About these data: all values are estimated by a machine-learned model of the named method and are neither calculated nor measured. Some random noise has been added.

Using ML-predicted r2SCAN, we find that the impurity-modified work of separation for the interface between Ag(111) and W-ended tungsten carbide-type WC(0001) containing an amount of F equivalent to 0.86 ML (remark: not checked against measurements) is 0.2 J/m².
We report the ML-predicted r2SCAN+rVV10 relaxed interfacial work of separation for the TiN(001)/Ti-ended 312 MAX-type Ti3AlC2(0001) boundary decorated with 0.18 ML of N (remark: this method has passed no lab check, and failed one on pairs that react) as 1.5 J/m2.
For a system consisting of the Al(001)/Ga2O3(010) (β-gallia structure) stack with Si at 5.1 atoms per nm² between the layers (remark: this method failed a lab check: a work of adhesion's change between two substrates), the ML-predicted r2SCAN+rVV10 interfacial work of separation (both surfaces relaxed, impurity retained by the one that binds it more strongly) is 1.7 J/m2.
Evaluating the relaxed work of separation for SiO2(101) (α-cristobalite structure) coated with Ru(0001), with N at 1/4 monolayer coverage at the boundary (remark: this method failed a lab check: a work of adhesion's change between two substrates) with ML-predicted r2SCAN+rVV10 gives about 0.5 J/m².
Next is the Tl(0001)/TaN(110) (rock salt structure) stack with 4.9e14 atoms/cm² of S between the layers (remark: this method has passed no lab check, and failed one on pairs that react), where ML-predicted r2SCAN+rVV10 puts the relaxed adhesion energy (work per area to split the interface, minimized over which surface keeps the impurity) at 1.0 J/m2.
